ML estimates for real and hypothetical materials (not calculations):

NaSnTe (space group P4/nmm, #129); ML-r2SCAN+rVV10; interband part of Im ε(ω) at a photon energy of 5 eV: 7.6
La3Ag2Si (space group P4/mmm, #123); ML-r²SCAN; interband part of Im ε(ω) at a photon energy of 5 eV: 6.3
Tm4B3C4 (space group P-1, #2); ML-r²SCAN; interband part of Im ε(ω) at a photon energy of 5 eV: 5.7
Hf4InB3 (space group P6_3/mmc, #194); ML-r²SCAN; interband part of Im ε(ω) at a photon energy of 5 eV: 9
Y10Ge3P3 (space group I4/mcm, #140); ML-r²SCAN; interband part of Im ε(ω) at a photon energy of 5 eV: 9
Ag5BiSe4 (space group C2/m, #12); ML-r2SCAN+rVV10; interband part of Im ε(ω) at a photon energy of 5 eV: 7.1
Cu2TiS3 (space group C2/m, #12); ML-r²SCAN; interband part of Im ε(ω) at a photon energy of 5 eV: 6.7
Ba2Ca4Zn2Si4Pd15 (space group C222_1, #20); ML-r²SCAN; interband part of Im ε(ω) at a photon energy of 5 eV: 5.0
Y2ZrNb9Ru12Pt24 (space group Pm, #6); ML-r²SCAN; interband part of Im ε(ω) at a photon energy of 5 eV: 11
Y4Sc9Zn12In5Ni2 (space group Cm, #8); ML-r²SCAN; interband part of Im ε(ω) at a photon energy of 5 eV: 8.3
Zn5Ag6Bi (space group Cmmm, #65); ML-r²SCAN; interband part of Im ε(ω) at a photon energy of 5 eV: 3.5
CaTiCoP2 (space group C2/m, #12); ML-r²SCAN; interband part of Im ε(ω) at a photon energy of 5 eV: 8.1
CsZr3Sc3BRhS (space group P31m, #157); ML-r²SCAN; interband part of Im ε(ω) at a photon energy of 5 eV: 6.0
Ba2LaGa4 (space group Immm); ML-r²SCAN; interband part of Im ε(ω) at a photon energy of 5 eV: 6.6
CaPtAg4Zn2 (space group Immm); ML-r²SCAN; interband part of Im ε(ω) at a photon energy of 5 eV: 4.2
Pd6AuSb2 (space group C2/m, #12); ML-r²SCAN; interband part of Im ε(ω) at a photon energy of 5 eV: 6.8
Al2ScRu (space group Pnma, #62); ML-r²SCAN; interband part of Im ε(ω) at a photon energy of 5 eV: 10
Ba3InGaGe2 (space group Imm2, #44); ML-r²SCAN; interband part of Im ε(ω) at a photon energy of 5 eV: 5.9
CsRu (space group R-3m, #166); ML-r²SCAN; interband part of Im ε(ω) at a photon energy of 5 eV: 2.2
Ca6Pd2Ga (space group Immm); ML-r²SCAN; interband part of Im ε(ω) at a photon energy of 5 eV: 3.6
GdPd2Ge (space group Pnma); ML-r²SCAN; interband part of Im ε(ω) at a photon energy of 5 eV: 7.7
CaY2Mn (space group Immm, #71); ML-r²SCAN; interband part of Im ε(ω) at a photon energy of 5 eV: 3.9
CaAu4Ga2Zn (space group I4/mmm); ML-r²SCAN; interband part of Im ε(ω) at a photon energy of 5 eV: 4.3
Ba2Zn13Cu2Ag4Hg (space group P-4m2, #115); ML-r²SCAN; interband part of Im ε(ω) at a photon energy of 5 eV: 3.6